# Predictions of a model fitted to DFT for possibly hypothetical materials

At the ML-r2SCAN+rVV10 level, cubic Rh<sub>2</sub>P(110) deposited on tetragonal AgIn<sub>5</sub>Se<sub>8</sub>(001) (remark: this method failed a lab check) shows a work of separation (WoS) of 1.1 J m⁻².
At the ML-r2SCAN+rVV10 level, cubic Na(110) deposited on cubic BAs(111)A, lattice match 3 (remark: this method failed a lab check) shows a work of separation (WoS) of 1.4 J m⁻².
At the ML-r2SCAN+rVV10 level, I-42d CuInTe2(001) on R-3m HgIn(01-12) (remark: this method failed a lab check) shows a work of separation (WoS) of 0.9 J m⁻².
According to ML-r2SCAN+rVV10, rhombohedral AlF<sub>3</sub>(10-11) deposited on tetragonal Ga<sub>2</sub>AsP(100) [zincblende (110)] (remark: this method failed a lab check) has a work of separation (WoS) of 0.7 J m⁻².
According to ML-r2SCAN+rVV10, hexagonal Ti<sub>2</sub>InN(0001) deposited on trigonal SrMg<sub>2</sub>Sb<sub>2</sub>(0001), lattice match 3 (remark: this method failed a lab check) has a work of separation (WoS) of 1.9 J m⁻².
At the ML-r2SCAN+rVV10 level, orthorhombic MoO<sub>3</sub>(100) deposited on tetragonal CuBS<sub>2</sub>(110) (remark: this method failed a lab check) shows a work of separation (WoS) of 0.3 J m⁻².
At the ML-r2SCAN+rVV10 level, tetragonal NbP(001) deposited on trigonal Ag<sub>2</sub>BaS<sub>2</sub>(0001) (remark: this method failed a lab check) shows a work of separation (WoS) of 2.3 J m⁻².
According to ML-r2SCAN+rVV10, orthorhombic CrSBr(001) deposited on orthorhombic CaSnO<sub>3</sub>(010), lattice match 4 (remark: this method failed a lab check) has a work of separation (WoS) of 0.4 J m⁻².
According to ML-r2SCAN+rVV10, cubic SrO(100) deposited on rhombohedral MgCO<sub>3</sub>(10-14) (remark: this method failed a lab check) has a work of separation (WoS) of 0.5 J m⁻².
At the ML-r2SCAN+rVV10 level, orthorhombic TiSi(210) deposited on orthorhombic ZrPtGe(001), lattice match 2 (remark: this method failed a lab check) shows a work of separation (WoS) of 3.0 J m⁻².
At the ML-r2SCAN+rVV10 level, cubic RbBr(100) deposited on tetragonal AgInS<sub>2</sub>(101), lattice match 4 (remark: this method failed a lab check) shows a work of separation (WoS) of 0.3 J m⁻².
According to ML-r2SCAN+rVV10, cubic YH<sub>2</sub>(111) deposited on orthorhombic RuB<sub>2</sub>(100) (remark: this method failed a lab check) has a work of separation (WoS) of 2.7 J m⁻².
At the ML-r2SCAN+rVV10 level, cubic Li(110) deposited on cubic Ti<sub>2</sub>C(111) (remark: this method failed a lab check) shows a work of separation (WoS) of 2.5 J m⁻².
According to ML-r2SCAN+rVV10, Fm-3m AgBr(100) on R3m RbIO3(11-20) (remark: this method failed a lab check) has a work of separation (WoS) of 0.4 J m⁻².
At the ML-r2SCAN+rVV10 level, Pm-3m FeNi3(111) on Immm CsS(010) (remark: this method failed a lab check) shows a work of separation (WoS) of 1.3 J m⁻².
At the ML-r2SCAN+rVV10 level, rhombohedral Bi<sub>2</sub>Te<sub>2</sub>S(0001) deposited on tetragonal Zn<sub>3</sub>P<sub>2</sub>(001) (remark: this method failed a lab check) shows a work of separation (WoS) of 0.4 J m⁻².
According to ML-r2SCAN+rVV10, cubic SiGe(110) deposited on cubic Au(100) (remark: this method failed a lab check) has a work of separation (WoS) of 2.3 J m⁻².
At the ML-r2SCAN+rVV10 level, cubic BeSe(100) deposited on hexagonal ZnO(10-10) (remark: this method failed a lab check) shows a work of separation (WoS) of 1.8 J m⁻².
At the ML-r2SCAN+rVV10 level, cubic Co<sub>2</sub>MnSi(110) deposited on orthorhombic Ba<sub>2</sub>In<sub>2</sub>O<sub>5</sub>(100) (remark: this method failed a lab check) shows a work of separation (WoS) of 2.3 J m⁻².
According to ML-r2SCAN+rVV10, P42/n Ag4SiO4(110) on Fd-3m La2Hf2O7(110) (remark: this method failed a lab check) has a work of separation (WoS) of 1.0 J m⁻².
At the ML-r2SCAN+rVV10 level, cubic Au(100) deposited on monoclinic ZnV<sub>2</sub>O<sub>6</sub>(10-1) (remark: this method failed a lab check) shows a work of separation (WoS) of 0.6 J m⁻².
According to ML-r2SCAN+rVV10, Pmmn Cu3Al(001) on P6222 CrSi2(10-10) (remark: this method failed a lab check) has a work of separation (WoS) of 3.1 J m⁻².
At the ML-r2SCAN+rVV10 level, orthorhombic CuSe<sub>2</sub>(001) deposited on orthorhombic SrSi<sub>6</sub>N<sub>8</sub>(010) (remark: this method failed a lab check) shows a work of separation (WoS) of 1.1 J m⁻².
According to ML-r2SCAN+rVV10, I4/mcm Ta2B(001) on C2/c Bi2Se3O10(100) (remark: this method failed a lab check) has a work of separation (WoS) of 5.0 J m⁻².